This document contains no calculations or measurements, only machine-learned estimates of what each named method would give. Some random noise has been added.

Applied to tugarinovite-type MoO2(-101) coated with Bi(0001), with 9.6 atoms/nm² of S at the boundary (remark: not checked against measurements), ML-estimated r2SCAN gives the work of separation (relaxed separated slabs minus the joined interface, per unit area, with the impurity on its preferred side) as 0.06 J/m².
With the ML-estimated r2SCAN+rVV10 functional, the separation energy per unit area (after relaxation, impurity kept on the side that minimizes the energy) for RuO2(100) (rutile structure) coated with Pd(001), with 2/3 ML of S at the boundary (remark: this method has passed no lab check, and failed one on pairs that react) works out to about 0.7 J/m².
Applied to a defect pair in crystalline InGaZnO4, with Ga and Zn ordered in rows with the Au_i defect next to an extra Ta atom between lattice sites (remark: all defects neutral), ML-estimated HSE06 gives the pairwise binding energy as about 1.2 eV.
Question: For substitutional Hf on the Ga site next to the N_i defect in β-Ga2O3, what is the binding energy (neutral pair relative to its separate neutral parts, positive if bound) in ML-estimated HSE06? Answer: 2.7 eV.
For the relaxed work of separation for Pd(111) in contact with olivine-type BeAl2O4(100) across an interface containing an amount of S equivalent to 3/4 ML (remark: this method failed a lab check: a work of adhesion's change between two substrates), the ML-estimated r2SCAN+rVV10 value is 0.8 J/m².
